ruthenium (0001) in contact with cobalt disilicide (110); ML-r2SCAN+rVV10 (remark: this method failed a lab check); separation work 4.76 J m⁻²
Al0.25Ga0.75Sb/GaAs0.0625Sb0.9375 on InAs0.4375Sb0.5625(001); ML-HSE06+SOC (remark: this method failed a lab check); valence band offset (first layer relative to the second layer) -0.13 eV
glassy Al₂₀.₈Sc₁₀.₈Ti₃.₉Si₃.₁O₆₁.₄; ML-r2SCAN (remark: a learned potential made the glass); ΔE_form -3.26 eV atom⁻¹
Ca₂AlGeP (P2₁/m), temperature: 300; ML-r2SCAN; direction-averaged phonon thermal conductivity of the isotopically pure crystal at 300 K from the Boltzmann transport equation with r2SCAN 2.56 W/(m K)
(110) V₅Fe₄Co surface (P4/mmm); ML-PBEsol; work function 4.68 eV
a-Al₂O₃ covered by Y₃Ni, with 4.5 interfacial O atoms per nm²; ML-r2SCAN (remark: a learned potential made the glass); unrelaxed work of separation 3.43 J m⁻²
CdSnAsP (Cc); ML-r2SCAN (remark: without LO-TO splitting); highest Γ-point phonon frequency 326 cm^-1
Os2NbCr (Fm-3m); ML-r2SCAN; formation energy per atom -0.03 eV atom⁻¹
palladium (100)/platinum ditelluride monolayer; ML-r2SCAN+rVV10; unrelaxed work of separation W_sep 2.06 J m⁻²
LuZnS4 (C2/c); ML-r2SCAN; ε(0) 11.1
M′-samarium tantalate; ML-GW (G₀W₀@r2SCAN) (remark: 4f levels left out); predicted bandgap 6.24 eV
In₀.₅Ga₀.₅As–InAs₀.₅P₀.₅ heterointerface on GaSb(001); ML-HSE06+SOC (remark: this method failed a lab check); conduction band offset (second layer relative to the first layer) 0.15 eV